# Values estimated by a neural network for possibly hypothetical materials

1. Li(100) [Im3̄m]/ZnTe(100) [F4̄3m] interface: ML-r2SCAN+rVV10 (remark: this method failed a lab check) W_sep 1.52 J m-2
2. ZrC/GaN(0001) Schottky junction: ML-DFT (r2SCAN) γ_int 0.14 J m-2
3. calcium zirconium arsenide (CaZrAs) (P4/nmm, no. 129): ML-DFT (r2SCAN) modulus of rigidity (G) 45.2 GPa
4. magnesium niobium oxide (MgNb₃O₈) (P1, no. 1), neutral V_O center, O-rich: ML-DFT (r2SCAN) E_f 5.48 eV
5. ZnGa₂GeAs₄(102) slab (I4̄2m, no. 121): ML-BEEF-vdW, on RPBE's structures OH adsorption energy (BEEF-vdW) -0.05 eV
6. yttrium silicide (YSi₃) (Cmcm, no. 63), (010) surface plane: ML-DFT-PBEsol WF 4.33 eV
7. yttrium aluminum chromium sulfide (Y₃AlCrS₇) (C2/m, no. 12): ML-hybrid DFT (HSE06) predicted band gap 1.63 eV
8. C11H12O4 (Cc), neutral O vacancy, O-rich: ML-DFT (r2SCAN) E_f 2.46 eV